ML-r²SCAN+rVV10 with HSE06 band edges predicts that P63mc ZnO(10-10) on P-3m1 SrZn2P2(0001) has a valence offset (film less substrate) of -1.9 eV.
ML-r²SCAN+rVV10 with HSE06 band edges gives P2/c InNbO4(110) on Fd-3m Ge(110), fit 2 a valence offset (film less substrate) of -3.8 eV.
ML-r²SCAN+rVV10 with HSE06 band edges predicts that a film of SrMg2Sb2(0001) (P-3m1) on Ga2O3(0001) (R-3c) has a valence offset (film less substrate) of 3.9 eV.
ML-r²SCAN+rVV10 with HSE06 band edges predicts that a film of ZnSe2(100) (Pa-3) on SrO2(001) (I4/mmm) has a valence offset (film less substrate) of 0.9 eV.
ML-r²SCAN+rVV10 with HSE06 band edges gives a film of Sb2Te2Se(0001) (R-3m) on SnClF(001) (P4/nmm) a valence offset (film less substrate) of 2.4 eV.
ML-r²SCAN+rVV10 with HSE06 band edges gives a film of LuN(100) (Fm-3m) on CdAs2O6(10-10) (P-31m) a valence offset (film less substrate) of 4.0 eV.
ML-r²SCAN+rVV10 with HSE06 band edges predicts that a film of ZrO2(101) (P42/nmc) on SnTe(110) (Fm-3m) has a valence offset (film less substrate) of -4.2 eV.
ML-r²SCAN+rVV10 with HSE06 band edges gives a film of Cu3TaSe4(100) (P-43m) on RbI(100) (Fm-3m) a valence offset (film less substrate) of 1.0 eV.